Surrogate-model predictions

estimated HSE06 predicts that the 1NN complex of one Co atom in an interstitial position with Nb substituting for Ga in wurtzite GaN (P63mc) has a binding energy with the Fermi level at the valence band's top of -1.74 eV.
ML-estimated HSE06 predicts that an interstitial O atom next to one Cl atom in place of a host O atom in hexagonal La2O3 (P-3m1) has a binding energy (positive if they attract) (Cl_O(+1) + O_i(0) → Cl_O–O_i(+1)) of 0.15 eV.
surrogate HSE06 predicts that a sulfur dopant on a silicon site neighboring a vanadium dopant on a silicon site in 4H-SiC (P6_3mc, hexagonal) has a pairing energy (neutral defects, energy cost of separating the pair) of 1.29 eV.
surrogate HSE06 predicts that a V_N vacancy beside a La_Al substitution in wurtzite AlN has a defect-pair binding energy for La_Al(0) + v_N(+1) → La_Al–v_N(+1) of 1.44 eV.